Estimated by a model fitted to DFT

According to ML-r2SCAN+rVV10, an Im-3m Li (100)/Fm-3m Co (110) junction has a separation work of 2.41 J m-2.

At the ML-r2SCAN+rVV10 level, a Fm-3m TiC (100)/Pm-3m YAg (110) junction shows a separation work of 2.37 J m-2.

According to ML-r2SCAN+rVV10, Cmc21 ZrGeTe4(010) on P-4m2 InGaP2(100) [zincblende (110)] has a separation work of 0.42 J m-2.

According to ML-r2SCAN+rVV10, I4/mcm TlInSe2(100) on I222 Ag2BaSnS4(100) has a separation work of 0.7 J m-2.

According to ML-r2SCAN+rVV10, P4/mmm PdHg(110) on Fm-3m LiI(110) (remark: this method failed a lab check: work of separation) has a separation work of 0.55 J m-2.

At the ML-r2SCAN+rVV10 level, a C2/m TaSb2 (20-1)/P42/mnm GeO2 (100) junction (remark: this method failed a lab check: work of separation) shows a separation work of 0.29 J m-2.

At the ML-r2SCAN+rVV10 level, P6/mmm SrPd5(10-10) on P-3c1 Mg4Nb2O9(0001) (remark: this method failed a lab check: work of separation) shows a separation work of 1.14 J m-2.

At the ML-r2SCAN+rVV10 level, Fm-3m Pd(110) on Pnma GdScO3(110) (remark: this method failed a lab check: work of separation) shows a separation work of 1.55 J m-2.